Surrogate-model predictions

{"formula": "Tc(10-11) on a Rb2Se(111) substrate", "xc": "estimated r2SCAN+rVV10", "remark": "this method failed a lab check: work of separation", "work of separation per unit area [J m-2]": 0.93}